# Properties predicted by machine learning for real and hypothetical materials

Ni$_{35}$Pt$_{5}$Ti$_{8}$ [#6] by ML-DFT-r2SCAN -> Debye temperature 448 K
SeZn [#166], Se vacancy defect by ML-r2SCAN+rVV10 with HSE06 band edges (remark: further charges may be stable) -> (−1/0) charge transition level below the CBM 0.2 eV
CoPd$_{2}$Ti [#123] by ML-DFT-r2SCAN -> tensile modulus 249 GPa
Ag$_{3}$NiSr$_{4}$ [#25] by ML-DFT-r2SCAN -> λ at the reflectance dip 555 nm
BiKPt [#187] by ML-DFT-r2SCAN -> B/G 2.9
MnP$_{5}$Te$_{2}$ [#133] by ML-r2SCAN+U -> maximum sphere-projected spin moment 3.2 μB
Ga4Ni3Ru [P3m1] by ML-DFT-r2SCAN (remark: probably metallic, and in good metals electrons carry most of the heat) -> minimum phonon thermal conductivity 1.1 W/m·K
B$_{3}$N$_{6}$NaSr$_{4}$ [#229] by ML-DFT-r2SCAN -> hole DOS mass m$_{dh}$ 1.9 m_0
Ti6Au5Ga [I-43d] by ML-DFT-r2SCAN -> Debye velocity 2.4 km/s
Sn (100) on a La-terminated La$_{2}$SiO$_{5}$ (010) (X1 oxyorthosilicate structure) substrate by ML-r2SCAN+rVV10 -> equilibrium interfacial distance d$_{0}$ 2.4 Å
Ti3PoO8 [P-1], interstitial Ti by ML-r2SCAN with HSE06 band edges (remark: further charges may be stable) -> (−1/0) charge transition level below the CBM 0.4 eV
BaPaTe$_{6}$ [#12] by ML-r2SCAN+rVV10 -> energy of formation including the spin-orbit interaction -1.0 eV/atom
AlCu$_{2}$GaS$_{4}$ [#82], N substituting for S, defect formation energy minimized over growth conditions by ML-r2SCAN+rVV10 with HSE06 band edges (remark: further charges may be stable) -> energy of formation for net charge 0 with the electron chemical potential at the VBM 2.2 eV
Ba$_{2}$I$_{3}$O$_{9}$ [#197] by ML-DFT-r2SCAN -> vibrational free energy F$_{vib}$ at T = 50 K 54 meV/atom
CdHg$_{2}$O$_{6}$S [#2] by ML-DFT-r2SCAN -> cohesive energy 3.3 eV/atom
Pd$_{12}$Sc$_{3}$V [#123] by ML-DFT-r2SCAN -> density of states at the Fermi level 0.53 per eV per atom